These calculated values have been blurred a little, so none is exact

Compound	System	Functional	Neutral binding energy [eV]
ferroelectric orthorhombic HfO2	Al_Hf-Zr_Hf complex	approximate HSE06	0.33